Approximate values from a learned model for possibly hypothetical materials (not calculations).

ML-r2SCAN+rVV10 with HSE06 band edges predicts that Au(001) bonded to YTaO4(−111) has an electron barrier of 2.30 eV. ML-hybrid DFT (HSE06) gives Ni2GaNbN4 in Cmc21 an energy of formation of -0.32 eV per atom. ML-DFT (r2SCAN) predicts that Ba2La5GaAg in P4/nmm has a shear modulus of 13.0 GPa. an ML model of a dielectric-dependent hybrid with spin–orbit coupling gives the BiScO3–NaNbO3 heterointerface, (001) orientation, at the in-plane lattice constant of KTaO3 (remark: this method failed a lab check) an electron barrier from the first layer into the second of -1.01 eV. ML-r2SCAN+U gives Al2Mn3Ti(PO4)6 in P1 an energy of formation of -2.58 eV per atom. ML-r2SCAN with HSE06 band edges predicts that the interface between BeCu and Si(100), with Ga segregated at the interface (remark: this method failed a lab check) has an electron barrier of 0.53 eV. ML-r2SCAN+U predicts that BaCo3Cr4O12 in Im-3 has an energy of formation of -1.97 eV per atom. ML-DFT (r2SCAN) gives Sc3Ru2GaGe2 in Cmcm a plasma frequency of 2.87 eV.